1. CaSn0.25Zr0.75O3/SrGeO3 heterojunction on a (001) BaTiO3 substrate: an ML model of a dielectric-dependent hybrid+SOC (remark: this method failed a lab check) electron barrier from the first layer into the second -3.6 eV
2. GaSb0.0625As0.9375/Ga0.6875In0.3125As heterojunction on a (001) InP substrate: ML-HSE06+SOC (remark: this method failed a lab check) hole barrier from the first layer into the second 0.1 eV